# ML estimates for possibly hypothetical materials (not calculations)

| Formula | Space group | System | Theory | Remark | Result |
|---|---|---|---|---|---|
| AuAg₃Zn₃TiHfO₁₁ | No. 38 | - | ML-r²SCAN | - | formation energy per atom -1.55 eV/atom |
| CoCr₂O₄(111) [Fd3̄m] covered by Ca(111) [Fm3̄m] | - | - | ML-r2SCAN+rVV10 with HSE06 band edges | this method failed a lab check | n-type barrier height 1.49 eV |
| In8Fe3CoTe12Se4 | P-1 | at 300 K | ML-r²SCAN | - | lattice thermal conductivity κ_pure of isotopically pure material 1.58 W/(m K) |
| AgCrH4 | Pnnm | (110) surface, from the bulk band edges | ML-r2SCAN+U | - | IP 5.31 eV |
| InPb₃Te₄ | No. 221 | (110) face | ML-r²SCAN | - | surface energy σ 0.25 J/m2 |
| Sc₈As₄S₃ | No. 12 | - | ML-r²SCAN | - | formation energy per atom -1.68 eV/atom |
| MnCr₆TeRu₄O₃₀ | No. 13 | - | ML-HSE | - | high-frequency relative permittivity 6.82 |
| Y₃SiTe₆ | No. 12 | (021) face, from the bulk band edges | ML-r²SCAN | - | IP 5.48 eV |
| HfZr2Ga4 | I4mm | - | ML-r²SCAN | - | ω_p 3.87 eV |
| Na₂SbB₂O₇ | No. 15 | - | ML-r²SCAN | - | formation energy per atom -2.02 eV/atom |
| Pd₃NbBa₃F₂₁ | No. 62 | - | ML-r²SCAN | without LO-TO splitting | highest optical phonon frequency at Γ 673 cm⁻¹ |
| Sm₂Ga₂RaO₇ | No. 63 | - | ML-r²SCAN | - | hole mass 2.61 m_0 |
| Co2FeGe | Fm-3m | Co migration by the interstitial mechanism, path: the easiest | ML-r2SCAN on a learned potential's paths | - | E_m 0.45 eV |
| Mg3ZnHg2Se5S | Cmc21 | P on Se's site | ML-HSE | further charges may be stable | trap level E_t − E_v (0/−) 0.76 eV |
| Ba2CeNpO6 | Fm-3m | - | ML-HSE | - | predicted energy band gap 2.57 eV |
| Li12O4ICl3 | Im-3m | (310) surface | ML-r²SCAN | - | IP 4.77 eV |
| interface of TlSbO₃ with BaZr₀.₇₅Hf₀.₂₅O₃, pseudomorphic on LaAl₀.₇₅Ga₀.₂₅O₃(001) | - | - | an ML model of a dielectric-dependent hybrid + SOC | this method failed a lab check | conduction band lineup (BaZr₀.₇₅Hf₀.₂₅O₃ measured from TlSbO₃) 3.08 eV |
| interface between TiN(001) and BaO(001) | - | - | ML-r2SCAN+rVV10 | this method failed a lab check | ideal work of separation 0.73 J/m2 |
| K₄O₂F₂ | No. 12 | - | ML-r2SCAN+rVV10 | - | electron effective mass 1.00 m_0 |
| NiMo₇C₁₆ | No. 225 | Mo and Ni on each other's sites, charge: 0 | ML-r²SCAN | - | site-exchange energy for two neighboring atoms 1.96 eV |
| NbCoTe₄ homobilayer | - | - | ML-r2SCAN+rVV10 | this method failed a lab check | W_sep 0.365 J/m2 |
| In0.5625Al0.1875Ga0.25As/In0.625Al0.375As0.875P0.125 on InP(001) | - | - | ML-HSE06 + SOC | this method failed a lab check | valence band lineup (In₀.₅₆₂₅Al₀.₁₈₇₅Ga₀.₂₅As measured from In₀.₆₂₅Al₀.₃₇₅As₀.₈₇₅P₀.₁₂₅) 0.13 eV |
| amorphous Ta91Ge5Ba4 oxide | - | - | ML-r2SCAN+rVV10 | a learned potential made the glass | formation energy -2.99 eV/atom |
| MgCd4S5 | Cmc21 | - | ML-TASK | - | predicted energy band gap 3.21 eV |
| BaCHF₂ | No. 147 | - | ML-r2SCAN+rVV10 | - | electron effective mass 1.48 m_0 |
| BF₃ | No. 176 | - | ML-r²SCAN | without LO-TO splitting | highest optical phonon frequency at Γ 1314 cm⁻¹ |
| HfIr₃/ZnSe(110) stack | - | - | ML-r²SCAN | - | specific interfacial energy 0.96 J/m2 |
| AlHf₂Si₂ | No. 127 | - | ML-r²SCAN | without LO-TO splitting | highest optical phonon frequency at Γ 448 cm⁻¹ |
| SnSr₂O₄ | No. 138 | - | ML-r2SCANh | without LO-TO splitting | highest optical phonon frequency at Γ 754 cm⁻¹ |
| V₇TiTbCa₇O₂₄F₈ | No. 1 | - | ML-r²SCAN | - | hole mass 11.8 m_0 |
| Ba2PdIn3 | Cm | - | ML-r²SCAN | - | formation energy per atom -0.61 eV/atom |
| largely disordered BeW on amorphous HfO2 | - | - | ML-r²SCAN | a learned potential made the glass | unrelaxed W_sep 3.27 J/m2 |